| compound | space group | case | functional | remark | result |
|---|---|---|---|---|---|
| monoclinic Ti2Pt3Ag | No. 12 | - | ML-r²SCAN | - | plasma frequency 2.98 eV |
| Cu3O2(SO4) | P21 | - | ML-r²SCAN | - | hole mass 8.8 m_e |
| Ta12Mn3Al8Cr6Fe2W9 | Fm-3m | - | ML-r²SCAN | - | plasma frequency 2.10 eV |
| monoclinic Ca2Cu2Sn3(31-2) | No. 12 | - | ML-r²SCAN | - | work function 3.70 eV |
| monoclinic ZrAlCu8Mo3O16 | No. 11 | - | ML-r²SCAN+U | - | mean electron mass 4.2 electron masses |
| hexagonal LiAlC(0001) | No. 186 | from the bulk band edges | ML-HSE06 | - | ionization potential 2.56 eV |
| hexagonal Sc2CoSb(10-10) | No. 194 | - | ML-RPBE | - | adsorption energy of H by RPBE -0.74 eV |
| P63mc CdSe(11-20) on Fm-3m Mg2Si(111) | - | - | ML-r²SCAN+rVV10 | this method failed a lab check | work of separation 0.77 J/m² |